At the ML-DFT-r2SCAN level, Nd2PdPb (space group P21/c) shows an energy of formation of -0.79 eV/atom.

At the ML-DFT-r2SCAN level, Ra6Al2O8(O2) (space group I4/m) shows an energy of formation of -2.74 eV/atom.

According to ML-r²SCAN+U, Cr3Fe8WO18 (space group Cc) has an energy of formation of -1.88 eV/atom.

At the ML-DFT-r2SCAN level, Ca12La2Zr4Sc5In (space group P4mm) shows an energy of formation of 0.03 eV/atom.

At the ML-DFT-r2SCAN level, Sc3ZrH8 (space group F-43m) shows an energy of formation of -0.69 eV/atom.

According to ML-r²SCAN+rVV10, Ge2Sb2Pd2Pb2Se5 (space group P21/m) has an energy of formation of -0.38 eV/atom.

At the ML-r²SCAN+rVV10 level, Y4Bi2SbAs (space group P2/m) shows an energy of formation of -1.36 eV/atom.

According to ML-DFT-r2SCAN, Y3Ga13NiRu3Pt2 (space group Cmmm) has an energy of formation of -0.65 eV/atom.

According to ML-r²SCAN+rVV10, Ca2LaLiF8 (space group I4/mmm) has an energy of formation of -3.92 eV/atom.

According to ML-r²SCAN+U, Mn2Nb2O7 (space group I4122) has an energy of formation of -2.61 eV/atom.

At the ML-r²SCAN+rVV10 level, AlVO4 (aluminum vanadate) (space group I41/a) shows an energy of formation of -2.79 eV/atom.

According to ML-DFT-r2SCAN, Ni6Zn5Al (space group C2/m) has an energy of formation of -0.32 eV/atom.